{"compound": "Si3SnPd4S4", "space_group": "P213", "system": "(201) surface", "method": "ML-DFT (r2SCAN)", "surface energy [J/m2]": 0.75}
{"compound": "rhombohedral lanthanum formate", "space_group": "R3m", "method": "ML-hybrid DFT (HSE06)", "electronic permittivity": 2.75}
{"compound": "orthorhombic Ga3Zn2Ca", "space_group": "Cmmm", "method": "ML-DFT (r2SCAN)", "formation energy [eV/atom]": -0.25}
{"compound": "triclinic Tc2La3O9", "space_group": "P-1", "method": "ML-DFT (r2SCAN)", "static dielectric constant": 28.8}
{"compound": "crystalline Re on amorphous SiO2", "method": "ML-DFT (r2SCAN)", "remark": "a learned potential made the glass", "unrelaxed work of separation [J/m²]": 1.09}
{"compound": "CaMoO4 (001)/InP (100) heterostructure", "method": "ML-r2SCAN+rVV10 with HSE06 band edges", "valence offset (film less substrate) [eV]": -3.78}
{"compound": "fcc elemental silver", "system": "dilute Mg dopant", "method": "ML-DFT (r2SCAN)", "heat of solution from its element [eV]": -0.55}
{"compound": "RuO2 (100)/MgTe2 (110) interface", "method": "ML-r2SCAN+rVV10 with HSE06 band edges", "remark": "this method failed a lab check", "electron barrier [eV]": 1.31}
{"compound": "monoclinic WAlO4", "space_group": "C2/m", "system": "N_O", "method": "ML-hybrid DFT (HSE06)", "remark": "further charges may be stable", "transition level above valence band (+1/0) [eV]": 0.97}
{"compound": "I4/mmm CaO2(001) on C2/c BiO2(111)", "method": "ML-r2SCAN+rVV10 with HSE06 band edges", "valence offset (film less substrate) [eV]": 0.85}
{"compound": "orthorhombic AlGa3Ti2", "space_group": "Cmmm", "method": "ML-DFT (r2SCAN)", "estimated band gap [eV]": 0.00}
{"compound": "tetragonal Zr2YC6", "space_group": "I-4m2", "method": "ML-DFT (r2SCAN)", "formation energy [eV/atom]": -0.36}